These calculated values have been blurred a little, so none is exact.

According to approximate HSE06 + spin-orbit coupling, the VBO (first layer relative to the second layer) for the Al$_{0.4375}$In$_{0.5625}$As/Al$_{0.375}$Ga$_{0.625}$As$_{0.5625}$Sb$_{0.4375}$ heterojunction grown on InP(001) equals -0.33 eV.
Approximate dielectric-dependent hybrid + spin-orbit coupling predicts the VBO (first layer relative to the second layer) for the Sr$_{0.5}$Pb$_{0.5}$Zr$_{0.75}$Ti$_{0.25}$O$_3$/KNbO$_3$ heterojunction grown on KTa$_{0.75}$Nb$_{0.25}$O$_3$(001) to be 0.87 eV.
In this work, the VBO (first layer relative to the second layer) for the GaSb$_{0.5625}$As$_{0.4375}$/InP heterojunction grown on InP(001) at the approximate HSE06 + spin-orbit coupling level is 0.8 eV.
Turning to the Ga$_{0.6875}$In$_{0.3125}$P/In$_{0.0625}$Al$_{0.1875}$Ga$_{0.75}$As heterojunction grown on GaAs(001), the approximate HSE06 + spin-orbit coupling VBO (first layer relative to the second layer) amounts to about -0.20 eV.
The approximate HSE06 + spin-orbit coupling VBO (first layer relative to the second layer) for In0.5Al0.5P/GaAs on GaAs(110) is about -0.69 eV.
Turning to the KNbO$_3$/SrTiO$_3$ heterojunction grown on KNbO$_3$(001), the approximate dielectric-dependent hybrid + spin-orbit coupling VBO (first layer relative to the second layer) amounts to -0.14 eV.
